Q: What does ML-r2SCAN+U give for Cs2AgFeF6 (space group Fm-3m)?
A: The longitudinal sound speed is 3.87 km/s.

Q: What does ML-r²SCAN give for Nb2Co2AgBRh5 (space group P-3m1)?
A: The longitudinal sound speed is 5.64 km/s.

Task: estimate the ML-r2SCAN+rVV10 result for SrLaAsTe (space group P2_1).
Answer: longitudinal sound speed 4.05 km/s

Task: estimate the ML-r2SCAN+rVV10 result for La6IrS5 (space group I4_1/amd).
Answer: longitudinal sound speed 4.53 km/s

Task: estimate the ML-r²SCAN result for Sr2Rh3PdSi4 (space group P-4m2).
Answer: longitudinal sound speed 5.05 km/s

Task: estimate the ML-r2SCAN+U result for LiNiCrF6 (space group P4_2nm).
Answer: longitudinal sound speed 5.97 km/s

Q: What does ML-r²SCAN give for Ta6Al3Sn9Ir (space group C2/m)?
A: The longitudinal sound speed is 4.62 km/s.

Task: estimate the ML-r2SCAN+rVV10 result for Sm6Te5IrPt3 (space group R3m).
Answer: longitudinal sound speed 3.58 km/s